Approximate values from a learned model for materials that may not exist (not simulated directly)

[ML-DFT-r2SCAN] crystalline MoHf in contact with a-HfSiO4 (remark: a learned potential made the glass): work of separation with slabs frozen at the interface geometry = 2.83 J m-2